Properties predicted by machine learning for real and hypothetical materials.

With ML-r2SCAN+rVV10, we obtain for RaSb$_{2}$Cl$_{12}$ (01$\bar{1}$) (space group P1, no. 1) a surface formation energy of 0.12 J m⁻².

Calculations on ZnGaO(BO$_{3}$) (space group R$\bar{3}$m, no. 166) with ML-DFT-HSE06 yield a predicted band gap of 4.59 eV.

With ML-DFT-r2SCAN, we obtain for the amorphous HfO$_{2}$–largely disordered MgMo interface (remark: a learned potential made the glass) a work per unit area to separate the interface without relaxation of 2.64 J m⁻².

With an ML model of a dielectric-dependent hybrid + SOC, we obtain for Sr0.5Pb0.5HfO3/Ba0.5Pb0.5SnO3 on LaScO3(001) (remark: this method failed a lab check) a VBO (first layer relative to the second layer) of 0.85 eV.

With ML-PBE0, we obtain for RbSc$_{2}$NO$_{6}$ (space group R$\bar{3}$, no. 148) a static relative permittivity of 9.2.

Calculations on RuAl(110) deposited on SrO-terminated cubic perovskite-type SrTiO$_{3}$(001) with ML-r2SCAN+rVV10 with HSE06 band edges yield an E$_{c}$ − E$_{F}$ at the interface of 0.70 eV.

Calculations on a (112)-oriented tetragonal BaCoTe3 surface (space group P4mm, tetragonal) with ML-DFT-r2SCAN yield a work function of 4.35 eV.

Calculations on Ba$_{20}$Ga$_{10}$Cu$_{5}$Ir$_{6}$Rh$_{9}$ (space group P$\bar{4}$m2, no. 115) with ML-DFT-r2SCAN yield an intraband plasma frequency of 1.60 eV.

With ML-r2SCAN+rVV10, we obtain for amorphous Ti54Ba46 oxide (remark: a learned potential made the glass) a Young modulus of 61 GPa.

With ML-DFT-r2SCAN, we obtain for Ho$_{3}$P$_{2}$S (010) (space group Immm, no. 71) a work function of 2.87 eV.

With ML-r2SCAN+rVV10 with HSE06 band edges, we obtain for Ta(110) deposited on scheelite-type HfGeO$_{4}$(112) an E$_{c}$ − E$_{F}$ at the interface of 2.14 eV.

With ML-DFT-r2SCAN, we obtain for Li$_{3}$MgHgNbO$_{6}$ (space group C2, no. 5) a G-modulus of 46.8 GPa.

Calculations on CsNaPuF$_{6}$ (cesium sodium plutonium fluoride) (space group P$\bar{3}$1c, no. 163) with ML-r2SCAN+U yield a predicted band gap of 2.37 eV.

With ML-r2SCAN+rVV10, we obtain for a film of AlTi$_{4}$N$_{3}$(0001) on Ti$_{3}$AlC(100) (remark: this method failed a lab check) a work per unit area to separate the interface into two free surfaces of 4.32 J m⁻².

With ML-G0W0 with spin-orbit coupling, we obtain for CrN$_{6}$H$_{18}$I$_{7}$ (space group C2/m, no. 12) a predicted band gap of 3.26 eV.

Calculations on the (Cu_Ca + Ca_Cu) defect complex in Cu-Ca-Sn compound Cu$_{3}$CaSn$_{2}$ (space group Ibam, no. 72) (charge: 0) with ML-DFT-r2SCAN yield an antisite pair formation energy (nearby sites) of 1.75 eV.

Calculations on NiCu4Zn5 (space group P4/mmm) with ML-DFT-r2SCAN yield an intraband plasma frequency of 8.18 eV.

With ML-r2SCAN with HSE06 band edges, we obtain for the point defect $\mathrm{V_{La}}$ in lanthanum oxyfluoride (space group P2$_{1}$/c, no. 14) (in the growth that favours it most) (remark: further charges may be stable) an energy of defect formation with the Fermi level at the gap centre of 1.21 eV.

With ML-r2SCAN+rVV10, we obtain for Al$_{0.83}$Hf$_{0.11}$Si$_{0.06}$O$_{1.58}$ glass (remark: a learned potential made the glass) a ΔE$_{form}$ of -3.27 eV atom⁻¹.

Calculations on Ir in contact with 4H-SiC(000$\bar{1}$) with ML-DFT-r2SCAN yield an interfacial energy σ of 0.25 J m⁻².

Calculations on L21 Pd$_{2}$MnIn with ML-DFT-r2SCAN yield a G-modulus of 31.3 GPa.

With ML-r2SCAN+U, we obtain for Li$_{2}$CuMoO$_{4}$ (lithium copper molybdenum oxide) (space group Fd$\bar{3}$m, no. 227) (remark: without LO-TO splitting) an ω$_{max}$(Γ) of 693 cm^-1.

With ML-rev-vdW-DF2, we obtain for Ca2ZnGa6 (space group C2/m) a ΔE$_{f}$ of -0.35 eV atom⁻¹.

Calculations on the (111) surface of Y2Al3Si (space group Fd-3m) with an ML model of the study of adsorption in HSE06+D4 (starting from r2SCAN+rVV10's structures) yield an adsorption energy E$_{ads}$ of CO calculated using HSE06 with the D4 dispersion correction of -1.77 eV.

Calculations on NaCaMnO$_{4}$ (sodium calcium manganese oxide) (space group Pnma, no. 62) with ML-DFT-r2SCAN yield a hole effective mass m$_{h}$* of 4.6 mₑ.

Calculations on ThTiC$_{2}$ (thorium titanium carbide) (space group R$\bar{3}$m, no. 166) with ML-DFT-r2SCAN yield a predicted band gap of 0.00 eV.

Calculations on Se$_{0.87}$Ge$_{0.1}$Sn$_{0.03}$ glass with ML-DFT-r2SCAN (remark: a learned potential made the glass) yield a static relative permittivity ε$_{r}$ of 8.5.

Calculations on NaAg$_{3}$ZrTe$_{4}$ (sodium silver zirconium telluride) (space group P$\bar{4}$3m, no. 215) with ML-DFT-r2SCAN yield a bulk modulus of 23.2 GPa.

Calculations on a dilute Ge impurity in strontium (space group P6$_{3}$/mmc, no. 194) with ML-DFT-r2SCAN yield a heat of solution ΔH$_{sol}$ from the pure element of -0.74 eV.

Calculations on amorphous Si87Al13 oxynitride with 90% N with ML-DFT-r2SCAN (remark: a learned potential made the glass) yield a static relative permittivity ε$_{r}$ of 8.5.

Calculations on the (001) surface of LaFe6Ga6 (space group Immm) with ML-DFT-r2SCAN yield a surface formation energy of 1.49 J m⁻².

With ML-DFT-r2SCAN, we obtain for the Co-Ni compound Co$_{7}$Ni (space group P$\bar{6}$m2, no. 187) an intraband plasma frequency of 6.46 eV.